Surrogate-model predictions

- zinc-blende GaP, rhenium hopping between interstitial positions, 1+ charge state: ML-estimated DFT (r2SCAN) migration barrier 1.22 eV
- monoclinic HfO2 [P21/c], C on O's site next to Na on Hf's site: ML-estimated hybrid DFT (HSE06) (remark: shallow levels aren't counted) transition level ε(-/2-) measured from the VBM 3.73 eV
- rutile (TiO2), pair made of substitutional silicon on the titanium site and substitutional magnesium on the titanium site: ML-hybrid DFT (HSE06) binding energy (Mg_Ti^0 + Si_Ti^0 → (Mg_Ti-Si_Ti)^0, energy released on pairing) 0.43 eV
- diamond-cubic Ge, pair made of an interstitial sodium atom and the vacancy: ML-estimated hybrid DFT (HSE06) (remark: shallow levels aren't counted) transition level ε(0/-) measured from the VBM 0.08 eV
- zinc-blende BN, pair made of interstitial boron and substitutional tungsten on the boron site: ML-predicted hybrid DFT (HSE06) binding energy (W_B^- + B_i^- → (W_B-B_i)^2-, energy released on pairing) 3.8 eV
- 2H-AlN, pair made of an aluminum vacancy and substitutional niobium on the aluminum site: estimated hybrid DFT (HSE06) binding energy (Nb_Al^2+ + V_Al^- → (Nb_Al-V_Al)^+, energy released on pairing) 2.1 eV
- fluorite-type CaF2, sulfur hopping between interstitial positions, 2+ charge state: ML-hybrid DFT (HSE06) migration barrier 1.3 eV
- α-Al2O3 [R-3c], Sn on Al's site next to a vacancy of Al: ML-estimated hybrid DFT (HSE06) (remark: shallow levels aren't counted) transition level ε(2-/4-) measured from the VBM 6.94 eV
- InGaZnO4 [P2/m], pair made of substitutional phosphorus on the gallium site and substitutional fluorine on the oxygen site, alloy in an ordered configuration: ML-hybrid DFT (HSE06) binding energy (neutral pair from neutral constituents, energy released on pairing) 0.43 eV
- ordered Hf0.5Zr0.5O2 [Pc], pair made of substitutional tantalum on the hafnium site and substitutional sulfur on the oxygen site, alloy in an ordered configuration: ML-predicted hybrid DFT (HSE06) binding energy (S_O^0 + Ta_Hf^3- → (S_O-Ta_Hf)^3-, energy released on pairing) 0.95 eV
- bixbyite In2O3 [Ia-3], In on O's site next to Ti on In's site: ML-hybrid DFT (HSE06) binding energy (In_O^+ + Ti_In^+ → (In_O-Ti_In)^2+, energy released on pairing) 0.54 eV
- rutile GeO2, nitrogen hopping between interstitial positions, 3- charge state: ML-estimated DFT (r2SCAN) migration barrier 1.63 eV
- alpha-quartz SiO2 [P3221], pair made of substitutional sulfur on the oxygen site and substitutional hafnium on the silicon site: estimated hybrid DFT (HSE06) binding energy (neutral pair from neutral constituents, energy released on pairing) 0.08 eV
- 3C-SiC, pair made of an interstitial oxygen atom and substitutional silver on the carbon site: ML-predicted hybrid DFT (HSE06) binding energy (Ag_C^0 + O_i^0 → (Ag_C-O_i)^0, energy released on pairing) 1.21 eV
- B4 ZnO, pair made of an interstitial manganese atom and substitutional tin on the zinc site: ML-estimated hybrid DFT (HSE06) binding energy (neutral pair from neutral constituents, energy released on pairing) 0.76 eV
- tetragonal SnO, germanium hopping between interstitial positions, 4+ charge state: ML-estimated DFT (r2SCAN) migration barrier 1.17 eV